Machine-learning estimates, not calculations

{"compound": "yttrium monosilicide (010) [Cmcm]/titanium disilicide (001) [Cmcm]", "method": "ML-predicted r2SCAN+rVV10", "work of separation [J/m²]": 1.9}